Au3Hf/amorphous Al2O3 by ML-DFT (r2SCAN) (remark: a learned potential made the glass; this method failed a lab check) -> effective work function of the metal on the dielectric 4.31 eV
Cs3Ce2SbS6 (space group C2/m) by ML-DFT (r2SCAN) -> shear modulus μ 20.1 GPa
Hg2Sr6At3I9O2 (space group P3) by ML-r²SCAN and r²SCAN+rVV10 -> ε∞ 4.35
cubic ThN(111)/perovskite KMgH3(100) stack by ML-r²SCAN+rVV10 (remark: this method failed a lab check) -> ideal work of separation (W_sep) 1.00 J/m^2
a-Sn0.79Ga0.12Ti0.09O1.94 by ML-r²SCAN+rVV10 (remark: a learned potential made the glass) -> E 129 GPa
PbTl3Sr8O12F4 (space group Cmmm) by ML-r²SCAN+U -> bulk modulus 92 GPa
a-Si–B–N (81 at.% Si, 6 at.% B and 13 at.% N, ρ = 2.474 g/cm³) by ML-DFT (r2SCAN) (remark: a learned potential made the glass) -> DC dielectric constant 18.0
MoTaMg2N5 (space group P2) by ML-DFT (r2SCAN) (remark: without LO-TO splitting) -> highest phonon wavenumber at q = 0 (without LO–TO splitting) 888 cm-1
LaSc2N3 (space group C2/m), neutral N vacancy, N-rich by ML-DFT (r2SCAN) -> defect formation enthalpy ΔHf 2.26 eV
TiTh2O6 (space group P21/c) by ML-DFT (r2SCAN) -> estimated bandgap energy 3.82 eV
Hf4CuMg (space group P4/mmm) by ML-DFT (r2SCAN) -> resistivity ρ at 300 K 41.9 micro-ohm cm
Al6Mo (space group Cmcm), Vac_Al[0] defect, Al-rich by ML-DFT (r2SCAN) -> defect formation enthalpy ΔHf 1.29 eV